# Predictions of a model fitted to DFT for real and hypothetical materials (not first-principles results)

ML-r²SCAN predicts that the (210) surface of AcFe4B4 (P42/n) has a surface energy σ of 1.81 J/m2.

ML-r²SCAN predicts that the (110) surface of orthorhombic Co2PtSr2 (Immm) has a surface energy σ of 0.76 J/m2.

ML-r²SCAN gives the (112) surface of tetragonal GaLaMgPt2 (I-4m2) a surface energy σ of 1.05 J/m2.

ML-r²SCAN gives the (112) surface of Ti2Pt2Co (Cmcm) a surface energy σ of 2.01 J/m2.

ML-r²SCAN gives the (010) surface of orthorhombic Be3MgN4Ti (Cmc21) a surface energy σ of 1.55 J/m2.

ML-r²SCAN predicts that the (001) surface of tetragonal Li3LuSe4 (I-42m) has a surface energy σ of 0.31 J/m2.

ML-r²SCAN predicts that the (100) surface of monoclinic BCaFO4Si (C2/c) has a surface energy σ of 0.56 J/m2.

ML-GGA-PBEsol gives the (110) surface of InPBi2 (I-42d) a surface energy σ of 0.30 J/m2.

ML-r²SCAN gives the (131) surface of monoclinic Cu3P2SbSe4 (Cm) a surface energy σ of 0.30 J/m2.

ML-r²SCAN predicts that the (001) surface of tetragonal SeTe4 (I-42d) has a surface energy σ of 0.10 J/m2.

ML-r²SCAN+rVV10 gives the (001) surface of K5Bi6Te12 (P2/m) a surface energy σ of 0.27 J/m2.

ML-r²SCAN predicts that the (103) surface of tetragonal NiRu2W (P4/mmm) has a surface energy σ of 3.03 J/m2.

ML-r²SCAN+rVV10 gives the (110) surface of cubic F18Mg6NiZn2 (I-43m) a surface energy σ of 0.90 J/m2.

ML-r²SCAN gives the (21-30) surface of hexagonal Mg5Pd3 (P-62m) a surface energy σ of 1.09 J/m2.

ML-r²SCAN predicts that the (101) surface of triclinic BrK3Mo2O7 (P1) has a surface energy σ of 0.21 J/m2.

ML-r²SCAN predicts that the (110) surface of Sr5Ge2P3N3 (P212121) has a surface energy σ of 0.81 J/m2.

ML-r²SCAN gives the (010) surface of Hf2TaVGe2 (Immm) a surface energy σ of 2.20 J/m2.

ML-r²SCAN+rVV10 predicts that the (210) surface of cubic Ir2Lu3O9Sc (F-43m) has a surface energy σ of 1.91 J/m2.

ML-r²SCAN+rVV10 predicts that the (11-28) surface of Cs6Cd2Se2(Se2)3 (P-6m2) has a surface energy σ of 0.27 J/m2.

ML-r²SCAN predicts that the (30-34) surface of Zn3Rh5B (P-62m) has a surface energy σ of 1.86 J/m2.

ML-r²SCAN predicts that the (100) surface of tetragonal GaO6TiV (P42nm) has a surface energy σ of 0.79 J/m2.

ML-r²SCAN gives the (01-14) surface of Sc3TiBe4Ge4 (P-3m1) a surface energy σ of 1.53 J/m2.

ML-r²SCAN predicts that the (11-21) surface of ω-Mo has a surface energy σ of 3.21 J/m2.

ML-r²SCAN gives the (10-10) surface of Th2Mn3Si (R-3m) a surface energy σ of 1.41 J/m2.